These calculated values have been blurred a little, so none is exact.

We report the approximate r2SCAN ΔE_seg (deepest site) for the Ti(Mo) alloy at 550 K as about -0.81 eV.
In the case of a Σ = 13 (510) CSL boundary in copper (second configuration) whose tight site is occupied by a substitutional carbon impurity, the E_seg per defect from approximate r2SCAN (Ansatz, on a learned potential's structure, coarse mesh) is about -1.30 eV.
The approximate r2SCAN number for the energy of segregation to the interface from within Si0.25Ge0.75 of the Ge/Si0.25Ge0.75(001) heterojunction with an interfacial Ge or Si atom replaced by C (0.79×10¹⁴/cm²) (remark: the alloy is an ordered stand-in) is -0.1 eV.
Entry for SrHfO3/SrZrO3 on SrZrO3(001) (remark: this method failed a lab check: barrier for electrons): approximate dielectric-dependent hybrid+SOC conduction band offset of SrZrO3 with respect to SrHfO3 = -0.73 eV.
Property: lowest energy found at a separation of 3.89 Å relative to the nearest-neighbor pair (charge state -2); system: a Mg–Hf defect pair (Mg_Si–Hf_Si) in beta-N4Si3 (#176); approximate r2SCAN value: -0.69 eV.
For reference, the approximate HSE06 complex binding energy (isolated defects minus complex) for Mn_Ga^{••} + Zn_Ga′ → (Mn_Ga–Zn_Ga)^{•} for Mn on Ga's site next to Zn on Ga's site in wurtzite GaN (P63mc) is 1.51 eV.
The approximate HSE06 functional places the E_mig for 3D diffusion for Cr migration by the interstitial mechanism in BAs (F-43m, zinc-blende, charge 0) (remark: At the highest saddle the closed shell isn't the lowest electronic state; If the spin changes on the way, to 4 unpaired electrons, the barrier in r2SCAN could be as low as 1.86 eV; If the spin changes on the way, to 4 unpaired electrons, the barrier in HSE06 could be as low as 1.51 eV; If the spin changes on the way, to 2 unpaired electrons, the barrier in r2SCAN in the smaller cell could be as low as 2.58 eV) at 3.67 eV.
[approximate r2SCAN] The vacancy formation energy for Pd migration by the vacancy mechanism in Ni (Fm-3m, fcc, on Ni's site, paired with a vacancy of Ni) is 1.80 eV.
The approximate PBE0 number for the transition level (+2/0) above E_v of a H–H defect pair (H_i–H_i) in monoclinic HfO2 is about 3.9 eV.
Note that the approximate r2SCAN unrelaxed work of adhesion for amorphous SiO2 with a PdW metal gate (remark: a learned potential made the glass) is about 0.39 J m⁻².
For the diffusion activation energy of the Sn–vacancy pair moving on the Au sublattice in fcc Au (#225), approximate r2SCAN yields about 0.60 eV.
For Br_i migration in corundum Al2O3 (#167, -1 charge state), approximate r2SCAN gives the E_mig for 3D diffusion as 1.82 eV.
If you need the complex binding energy (isolated defects minus complex) for Mg_B^{×} + H_i^{•} → (Mg_B–H_i)^{•} for a H–Mg defect pair (H_i–Mg_B) in zincblende BN, approximate PBE0 gives 0.8 eV.
Note that the approximate HSE06 complex binding energy (isolated defects minus complex) for neutral defects for a Mg–C defect pair (Mg_B–C_N) in c-BN is about 1.56 eV.
For the double donor level (+2/+1) above E_v for Al on Ga's site next to interstitial Be in wurtzite GaN (P63mc) (remark: at or just beyond a band edge in HSE06), the approximate r2SCAN value is 2.14 eV.
The activation barrier for 3D migration (upper bound) obtained with approximate r2SCAN for Mn_i migration in zircon-type HfO4Si (#141, +3 charge state, unpaired electrons: 4) is 1.74 eV.
Using approximate HSE06, we find that the complex binding energy (isolated defects minus complex) for neutral defects for a H–Ga defect pair (H_i–Ga_Sb) in zincblende GaSb (remark: Ga_Sb(0) may not be converged) is 2.0 eV.
